Estimated by a model fitted to DFT

ML-predicted r2SCAN+rVV10 gives a tetragonal barium orthostannate (001)/rhombohedral RbYS2 (0001) junction an interfacial work of separation of 0.21 J m-2.

ML-predicted r2SCAN+rVV10 predicts that a tetragonal barium triselenide (001)/cubic neodymium nitride (100) junction has an interfacial work of separation of 1.08 J m-2.

ML-predicted r2SCAN+rVV10 predicts that P63/mmc Zr(10-11) on P63mc MoN(10-10) has an interfacial work of separation of 4.38 J m-2.

ML-predicted r2SCAN+rVV10 gives a cubic Co2MnGe (111)/cubic trichromium silicide (111) junction an interfacial work of separation of 5.41 J m-2.